Machine-learning estimates for materials that may not exist.

With ML-HSE06 with spin–orbit coupling, we obtain for the Zn0.4375Cd0.5625Se0.625Te0.375–CdSe1−xTex (x = 0.5) heterointerface on CdS0.3125Te0.6875(001) (remark: this method failed a lab check) an electron barrier from the first layer into the second of -0.08 eV.
With ML-r²SCAN, we obtain for AlBaMg2Sb (space group No. 119) a formation energy of -0.48 eV/atom.